Estimates, from a fitted model

# ML-estimated bulk modulus B [gigapascals]; ML-estimated total thermal conductivity [W/(m K)]; ML-estimated Debye temperature [kelvin]
Hf4Ge3C 160, 14, 329
ScGaO₃ 200, 12, 614
MnIO 34, 2.3, 197
MnAsB 100, 17, 451
Y2Mn2C 90, 5.1, 342
ScAlN₃ 170, 10, 742
Cs₀.₁Rb₀.₉YSe₂O₆ 30, 1.5, 254
BaSb 31, 1.4, 177